Machine-learning estimates, not calculations

| crystal | functional | work of separation per unit area [J m⁻²] |
|---|---|---|
| NaCl(110) (Fm-3m) on La2TiO5(001) (Pnma) | ML-predicted r²SCAN+rVV10 | 0.83 |
| NiCl2(0001) (R-3m) on PtS(101) (P42/mmc) | ML-predicted r²SCAN+rVV10 | 0.24 |